Surrogate-model predictions

estimated r2SCAN+rVV10 gives the orthorhombic Ru5Si3 (110)/tetragonal CoPt (100) interface an interface separation energy of 4.3 J m⁻².

estimated r2SCAN+rVV10 predicts that the trigonal Ti3O (10-10)/rhombohedral Sr3P2O8 (0001) interface (remark: this method failed a lab check: work of separation) has an interface separation energy of 1.1 J m⁻².

estimated r2SCAN+rVV10 gives the cubic NiSi2 (111)/cubic Mo (110) interface an interface separation energy of 3.9 J m⁻².

estimated r2SCAN+rVV10 gives Ag (111) deposited on rock salt-type LiCl (110) (remark: this method failed a lab check: a work of adhesion's change between two substrates) a work of interfacial separation per unit area of 0.4 J m⁻².

estimated r2SCAN+rVV10 gives the hexagonal Ti3AlC2 (0001)/hexagonal K3P (10-10) interface (remark: this method failed a lab check: work of separation) an interface separation energy of 0.6 J m⁻².

estimated r2SCAN+rVV10 gives Li (110) deposited on Sr-terminated orthorhombic perovskite-type SrHfO3 (010) (remark: this method failed a lab check: a work of adhesion's change between two substrates) a work of interfacial separation per unit area of 1 J m⁻².

estimated r2SCAN+rVV10 gives the cubic DyH2 (111)/cubic C (110) interface (remark: this method failed a lab check: work of separation) an interface separation energy of 3.3 J m⁻².

estimated r2SCAN+rVV10 predicts that Pm-3m AuZn(110) on Immm CsO(011) (remark: this method failed a lab check: work of separation) has an interface separation energy of 0.5 J m⁻².

estimated r2SCAN+rVV10 gives the hexagonal Hf5Ge3 (0001)/orthorhombic Pt3Ge2 (100) interface an interface separation energy of 4.4 J m⁻².

estimated r2SCAN+rVV10 predicts that the trigonal Co2AlSi2 (0001)/cubic HfW2 (111) interface has an interface separation energy of 4.6 J m⁻².

estimated r2SCAN+rVV10 gives the rhombohedral Sr3P2O8 (0001)/monoclinic Ta2O5 (100) interface an interface separation energy of 0.9 J m⁻².

estimated r2SCAN+rVV10 gives the cubic Nb3Sn (111)/cubic Ba3SnO (111) interface an interface separation energy of 2 J m⁻².